Values estimated by a neural network for real and hypothetical materials (not simulated directly).

We ran ML-r²SCAN+rVV10 on a C49 ZrSi₂ (021)/cubic Rb₂SnCl₆ (111) stack (remark: this method failed a lab check) and found that its work of separation (WoS) is 0.37 J m⁻². We ran ML-r²SCAN+rVV10 on an orthorhombic NaAlF₄ (010)/tetragonal WO₃ (001) stack (remark: this method failed a lab check) and found that its work of separation (WoS) is 0.21 J m⁻². We ran ML-r²SCAN+rVV10 on P63/mmc Ti3SiC2(0001) on I41/amd HfSiO4(101), fit 2 (remark: this method failed a lab check) and found that its work of separation (WoS) is 2.08 J m⁻². We ran ML-r²SCAN+rVV10 on a trigonal SrMg₂As₂ (0001)/cubic PbSe (110) stack (remark: this method failed a lab check) and found that its work of separation (WoS) is 0.71 J m⁻². When a cubic LaMg₂ (100)/orthorhombic SrZnO₂ (101) stack is calculated with ML-r²SCAN+rVV10 (remark: this method failed a lab check), the work of separation (WoS) is 1.74 J m⁻². When a rhombohedral Ti₂O₃ (01-12)/rhombohedral B₁₃C₂ (0001) stack is calculated with ML-r²SCAN+rVV10 (remark: this method failed a lab check), the work of separation (WoS) is 3.04 J m⁻². When a cubic BeSe (100)/cubic ZnS (100) stack is calculated with ML-r²SCAN+rVV10 (remark: this method failed a lab check), the work of separation (WoS) is 2.04 J m⁻². When a hexagonal Ta₃AlC₂ (0001)/rhombohedral Ti₈C₅ (01-15) stack is calculated with ML-r²SCAN+rVV10 (remark: this method failed a lab check), the work of separation (WoS) is 4.55 J m⁻². We ran ML-r²SCAN+rVV10 on a hexagonal MoP (10-10)/ferroelectric orthorhombic HfO₂ (110) stack (remark: this method failed a lab check) and found that its work of separation (WoS) is 1.28 J m⁻². We ran ML-r²SCAN+rVV10 on a face-centered cubic Pb (111)/orthorhombic LiC (101) stack (remark: this method failed a lab check) and found that its work of separation (WoS) is 0.35 J m⁻². We ran ML-r²SCAN+rVV10 on P-3m1 HfS2(0001) on F-43m ZnS(110) (remark: this method failed a lab check) and found that its work of separation (WoS) is 0.24 J m⁻². We ran ML-r²SCAN+rVV10 on a cubic NaF (100)/tetragonal FeF₂ (100) stack (remark: this method failed a lab check) and found that its work of separation (WoS) is 0.47 J m⁻². When a cubic AcH₂ (110)/tetragonal AgAlS₂ (101) stack is calculated with ML-r²SCAN+rVV10 (remark: this method failed a lab check), the work of separation (WoS) is 1.56 J m⁻². When a rhombohedral Sr₃P₂O₈ (01-12)/tetragonal BiOF (001) stack is calculated with ML-r²SCAN+rVV10 (remark: this method failed a lab check), the work of separation (WoS) is 0.66 J m⁻². We ran ML-r²SCAN+rVV10 on a hexagonal TaB₂ (10-11)/6H SiC (0001)B stack (remark: this method failed a lab check) and found that its work of separation (WoS) is 3.53 J m⁻². We ran ML-r²SCAN+rVV10 on a monoclinic Cu₂GeSe₃ (010)/tetragonal SrMoO₄ (001) stack (remark: this method failed a lab check) and found that its work of separation (WoS) is 0.58 J m⁻². We ran ML-r²SCAN+rVV10 on a hexagonal PtSn (10-10)/rhombohedral Sb₂Te₃ (0001) stack (remark: this method failed a lab check) and found that its work of separation (WoS) is 0.56 J m⁻². When P4/nmm BaHfN2(001) on P3221 SiO2(10-10), fit 2 is calculated with ML-r²SCAN+rVV10 (remark: this method failed a lab check), the work of separation (WoS) is 2.27 J m⁻². When a SiC (110) (F-43m)/cubic HfO₂ (111) stack is calculated with ML-r²SCAN+rVV10 (remark: this method failed a lab check), the work of separation (WoS) is 2.28 J m⁻². When a hexagonal InN (11-20)/ferroelectric orthorhombic HfO₂ (110) stack, coincidence cell 2 is calculated with ML-r²SCAN+rVV10 (remark: this method failed a lab check), the work of separation (WoS) is 1.71 J m⁻². We ran ML-r²SCAN+rVV10 on a trigonal Mg₃Sb₂ (0001)/trigonal Pd₃P₂S₈ (0001) stack (remark: this method failed a lab check) and found that its work of separation (WoS) is 0.40 J m⁻². We ran ML-r²SCAN+rVV10 on R-3m Bi2Se3(0001) on P63mc AlN(10-10) (remark: this method failed a lab check) and found that its work of separation (WoS) is 0.56 J m⁻². When a trigonal Rb₂PtC₂ (11-20)/trigonal CaSb₂O₆ (10-12) stack is calculated with ML-r²SCAN+rVV10 (remark: this method failed a lab check), the work of separation (WoS) is 1.07 J m⁻². We ran ML-r²SCAN+rVV10 on a cubic CdTe (110)/hexagonal MoP (10-10) stack (remark: this method failed a lab check) and found that its work of separation (WoS) is 0.75 J m⁻². When a 6H SiC (0001)B/scheelite HfGeO₄ (001) stack is calculated with ML-r²SCAN+rVV10 (remark: this method failed a lab check), the work of separation (WoS) is 2.51 J m⁻². When Pbcn W2C(101) on Pm-3n V3Sn(111) is calculated with ML-r²SCAN+rVV10 (remark: this method failed a lab check), the work of separation (WoS) is 5.51 J m⁻². When an orthorhombic MoP₂ (010)/tetragonal TiAlN₂ (001) [rock salt (100)] stack is calculated with ML-r²SCAN+rVV10 (remark: this method failed a lab check), the work of separation (WoS) is 1.85 J m⁻². When a half-Heusler YNiSb (110)/orthorhombic SiS₂ (010) stack is calculated with ML-r²SCAN+rVV10 (remark: this method failed a lab check), the work of separation (WoS) is 0.63 J m⁻². We ran ML-r²SCAN+rVV10 on a rhombohedral CaGa₂As₂ (10-14)/cubic CdSe (100) stack (remark: this method failed a lab check) and found that its work of separation (WoS) is 0.90 J m⁻². We ran ML-r²SCAN+rVV10 on a MgCu2-type ScNi₂ (110)/monoclinic La₂Si₂O₇ (011) stack (remark: this method failed a lab check) and found that its work of separation (WoS) is 1.64 J m⁻². We ran ML-r²SCAN+rVV10 on a face-centered cubic Al (100)/orthorhombic Ag₂BaSnS₄ (001) stack (remark: this method failed a lab check) and found that its work of separation (WoS) is 0.88 J m⁻². When a tetragonal ZnP₂ (001)/face-centered cubic Pd (111) stack is calculated with ML-r²SCAN+rVV10 (remark: this method failed a lab check), the work of separation (WoS) is 2.41 J m⁻².